Surrogate-model predictions

Formula  System  Theory  Migration enthalpy [eV]
GeO2  -5 state of Lu on Ge moving with a neighbouring V_Ge, rutile  ML-r2SCAN  2.71